Estimated by a model fitted to DFT

estimated DFT-HSE06 predicts that the N_O-P_O associate in rhombohedral AlLaO3 in R-3c, No. 167 (remark: shallow levels aren't counted) has a charge-state transition level (0/2+) referenced to the VBM of 2.44 eV.
ML-DFT-r2SCAN predicts that Cu interstitial migration in AlAs in F-43m, No. 216 (zinc-blende, q=0) has a migration barrier of 0.43 eV.
surrogate DFT-r2SCAN gives Ru interstitial migration in GaP in F-43m, No. 216 (zinc-blende, q=0) a migration barrier of 0.94 eV.
ML-estimated DFT-HSE06 gives Sc on Mg's site next to Zr on Mg's site in MgO in Fm-3m (remark: shallow levels aren't counted) a charge-state transition level (2+/3+) referenced to the VBM of 4.22 eV.
estimated DFT-r2SCAN predicts that vacancy-assisted diffusion of substitutional S on Mo sites in Mo in Im-3m, No. 229 (bcc) has a migration barrier of 1.42 eV.
estimated DFT-HSE06 gives the Ga_B-La_B associate in cubic BAs in F-43m, No. 216 (remark: shallow levels aren't counted) a charge-state transition level (0/1+) referenced to the VBM of 0.01 eV.
ML-DFT-HSE06 predicts that the Sn_Al-Zr_Al associate in α-Al2O3 (remark: shallow levels aren't counted) has a charge-state transition level (1−/0) referenced to the VBM of 6.63 eV.
ML-DFT-HSE06 predicts that the Al_Ga-Vac_Ga associate in zinc-blende GaAs (remark: shallow levels aren't counted) has a charge-state transition level (2−/1−) referenced to the VBM of 0.45 eV.
ML-predicted DFT-HSE06 gives the K_Y-Zr_Y associate in cubic Y2O3 (remark: shallow levels aren't counted) a charge-state transition level (2−/1−) under the CBM of 0.06 eV.
ML-estimated DFT-r2SCAN predicts that Co interstitial migration in ZnS in F-43m, No. 216 (zinc-blende, q=-1) has a migration barrier of 0.73 eV.
ML-estimated DFT-HSE06 predicts that Te on O's site next to interstitial C in Si2N2O in Cmc21 (remark: shallow levels aren't counted) has a charge-state transition level (0/1+) referenced to the VBM of 2.3 eV.
surrogate DFT-HSE06 predicts that the Nb_Zr-Ta_Zr associate in monoclinic ZrO2 in P21/c, No. 14 has a complex binding energy ((Nb_Zr–Ta_Zr)^× from Nb_Zr′ + Ta_Zr^•, energy released on pairing) of 0.26 eV.
ML-estimated DFT-r2SCAN gives Fe interstitial migration in ZnO in P63mc, No. 186 (wurtzite, q=0) a migration barrier of 0.71 eV.
ML-predicted DFT-HSE06 predicts that Ca on Hf's site next to interstitial C in monoclinic HfO2 in P21/c has a complex binding energy (neutral defects, energy released on pairing) of 5.16 eV.
ML-estimated DFT-HSE06 gives the Ge_C-Li_i associate in cubic diamond (C) a complex binding energy (E_F at the VBM, energy released on pairing) of 0.27 eV.
surrogate DFT-HSE06 predicts that the Na_Sr-Ni_i associate in tetragonal TiSrO3 in I4/mcm, No. 140 has a complex binding energy (Fermi level at the host's own trapped hole's level, energy released on pairing) of 0.31 eV.
ML-predicted DFT-HSE06 predicts that Al interstitial migration in Cu2O in Pn-3m, No. 224 (cuprite, q=+3) has a migration barrier of 0.77 eV.
ML-DFT-HSE06 predicts that the Ba_Ga-P_N associate in wurtzite GaN has a complex binding energy ((Ba_Ga–P_N)^• from Ba_Ga^• + P_N^×, energy released on pairing) of 0.6 eV.
ML-estimated DFT-HSE06 gives the C_Si-Na_Si associate in diamond cubic Si a complex binding energy ((C_Si–Na_Si)^• from C_Si^× + Na_Si^•, energy released on pairing) of 1.09 eV.
ML-DFT-HSE06 gives the Mn_Hf-F_i associate in ordered Hf0.5Zr0.5O2 in Pc, No. 7 (ordered arrangement of the alloy atoms) a complex binding energy ((Mn_Hf–F_i)′′ from Mn_Hf′ + F_i′, energy released on pairing) of 0.15 eV.
estimated DFT-HSE06 predicts that the O_Si-Cu_i associate in α-quartz SiO2 (remark: shallow levels aren't counted) has a charge-state transition level (1−/0) under the CBM of 3.55 eV.
ML-DFT-HSE06 gives the Zn_Si-Vac_Si associate in hafnon (HfSiO4) a complex binding energy ((Zn_Si–Vac_Si)^• from Zn_Si^• + Vac_Si^×, energy released on pairing) of 1.28 eV.
estimated DFT-r2SCAN gives vacancy-assisted diffusion of substitutional Hf on Be sites in BeO in P63mc, No. 186 (wurtzite, q=0) a migration barrier of 2.51 eV.
surrogate DFT-HSE06 gives the P_Ge-Ru_Ge associate in alpha-Ge (remark: shallow levels aren't counted) a charge-state transition level (1+/2+) referenced to the VBM of 0.11 eV.
ML-estimated DFT-HSE06 predicts that substitutional vanadium on the C site adjacent to a vacant Si site in 4H-SiC has a complex binding energy ((vanadium_C–Vac_Si)^• from vanadium_C^• + Vac_Si^×, energy released on pairing) of 3.92 eV.
ML-DFT-HSE06 gives Sn on La's site next to interstitial C in hexagonal La2O3 in P-3m1 a complex binding energy (neutral defects, energy released on pairing) of 1.92 eV.
ML-DFT-r2SCAN gives B migration by the vacancy mechanism in W in Im-3m (bcc, on W's site, paired with a vacancy of W) a migration barrier of 1.82 eV.
ML-DFT-HSE06 gives Ga on Zn's site next to Sn on Zn's site in ZnTe in F-43m a complex binding energy (neutral defects, energy released on pairing) of 0.2 eV.
surrogate DFT-HSE06 predicts that the Cu_Ge-Cu_Ge associate in α-quartz GeO2 has a complex binding energy ((Cu_Ge–Cu_Ge)′′ from Cu_Ge′ + Cu_Ge′, energy released on pairing) of 0.86 eV.
surrogate DFT-HSE06 gives the Nb_B-B_i associate in h-BN a complex binding energy (E_F at the VBM, energy released on pairing) of -1.43 eV.
ML-predicted DFT-HSE06 predicts that the As_In-Vac_P associate in cubic InP in F-43m, No. 216 (remark: shallow levels aren't counted) has a charge-state transition level (1+/2+) referenced to the VBM of 0.35 eV.
ML-predicted DFT-r2SCAN predicts that F migration by the vacancy mechanism in InGaAs2 in P-4m2 (ordered zinc-blende, on As's site, paired with a vacancy of As, charge +3) has a migration barrier of 2.13 eV.